Rough figures, taken from calculations and perturbed at random

Formula	Symmetry	Case	Theory	Remark	Result
α-quartz SiO2	-	nearest-neighbour configuration of a vacant O site and the As-on-Si substitution	approximate HSE06	As_Si–v_O(+3) may not be converged; the host may rearrange around As_Si–v_O(+2); As_Si–v_O(+2) may not be converged; at or just beyond a band edge in HSE06	ε(+3/+2) above the valence band maximum -0.29 eV
α-Al2O3	R-3c	La atom occupying an Al site next to Zr substituting for Al	approximate HSE06	some electrons of La_Al–Zr_Al(-2) may be the host's own	-1/-2 thermodynamic level below the CBM 0.5 eV
monoclinic HfO2	P21/c	substitutional In on the Hf sublattice paired with a Mg_Hf substitution	approximate HSE06	the host may rearrange around In_Hf–Mg_Hf(+1); the host may rearrange around Mg_Hf(+1)	defect-pair binding energy for In_Hf(0) + Mg_Hf(+1) → In_Hf–Mg_Hf(+1) 0.56 eV
SiC	P63mc	migration of interstitial Br, 4H, charge -1	approximate HSE06	-	energy barrier for diffusion (excluding formation) (within the (0 0 1) plane) 1.07 eV
monoclinic ZrO2	-	Y on Zr's site next to interstitial H	approximate HSE06	-	charge-conserving binding energy for Y_Zr(0) + H_i(+1) → Y_Zr–H_i(+1) 0.58 eV
HfZrO4	Pc	one Mg atom in place of a host Hf atom next to a single O vacancy, an ordered alloy	approximate HSE06	the host may rearrange around Mg_Hf(0)	neutral-state association energy 6.96 eV